Every entry in this file is a machine-learned estimate of what the listed functional would return, not a calculated or measured result. Some random noise has been added.

ML-estimated HSE06 pairwise binding energy for WS2 (P63/mmc) in which a vacancy left by a missing W atom has captured Li at an interstitial site (remark: all defects neutral): about 1.77 eV.
System: a pair of adjacent defects in ZnTe (F-43m) comprising Se at a site normally held by Te and Br at a site normally held by Te (remark: all defects neutral); functional: ML-estimated HSE06; binding energy: 0.0 eV.
Applied to tetragonal zirconia-type ZrO2(101) coated with Bi(0001), with 1.3e15 C atoms per square centimetre at the boundary (remark: this method failed a lab check: a work of adhesion's change between two substrates), ML-estimated r2SCAN+rVV10 gives the separation energy per unit area (after relaxation, impurity kept on the side that minimizes the energy) as 1.1 J/m².
In the case of Rh(111) in contact with delafossite-type PdCoO2(01-12) across an interface containing F at a dose of 1.5e14 cm^-2 (remark: not checked against measurements), the work of separation from ML-estimated r2SCAN is about 1.6 J/m².
For a film of Ag(001) on tetragonal zirconia-type ZrO2(001) with 1.2e15 Mn atoms per square centimetre at the interface (remark: not checked against measurements), ML-estimated r2SCAN gives the work of separation (relaxed separated slabs minus the joined interface, per unit area, with the impurity on its preferred side) as about 2.4 J/m2.
Modelling a vacancy decorated with one Se and three Be on adjacent substitutional sites in Ge (Fd-3m) with ML-estimated HSE06, one finds that the total binding energy (neutral cluster relative to all its separate neutral parts, positive if bound) is about 4.4 eV.
For one Ni atom in an interstitial position where Sb meets SiGe(110) (remark: an idealized interface), ML-estimated r2SCAN gives the interface segregation energy (referenced to the dopant inside the semiconductor, negative if the best interface site attracts it) as -1.0 eV.
When the Fe(110)-on-PtCoO2(11-20) (delafossite structure) interface carrying an amount of Mg equivalent to 0.62 ML (remark: this method has passed no lab check, and failed one on pairs that react) is treated with ML-estimated r2SCAN+rVV10, the relaxed work of separation (impurity left on the energetically preferred surface) is 3.3 J/m2.
ML-estimated r2SCAN+rVV10 relaxed separation work (lower of the values for leaving the impurity on the film or on the substrate) for Nb(110) bonded to Nb2O5(111) (B-type pentoxide structure) with O at an areal density of 13.9 nm^-2 in between (remark: this method failed a lab check: a work of adhesion's change between two substrates): 1.3 J/m2.
For the binding energy (drop in energy from two distant neutral defects to one neutral pair) for the first-neighbour pair formed by one C atom in an interstitial position and Fe at a site normally held by Si in SiGe, ordered as zinc blende (the real alloy is random), the ML-estimated HSE06 value is 1.8 eV.
In this work, the interstitial trapping energy (energy before capture minus energy after, neutral charge states throughout) for a single Zn2V defect in silicon after capturing a single N interstitial at the ML-estimated HSE06 level is about 4.1 eV.
Entry for vanadium occupying one Si site and a vacancy left by a missing Si atom on neighbouring sites in silicon: ML-estimated HSE06 neutral-pair binding energy (positive when the pair is more stable than its separate neutral parts) = about 3.5 eV.
Applied to Pt(001) bonded to corundum-type In2O3(0001) with N at 0.20 monolayer coverage in between (remark: not checked against measurements), ML-estimated r2SCAN gives the interfacial work of separation (both surfaces relaxed, impurity retained by the one that binds it more strongly) as about 0.9 J/m².
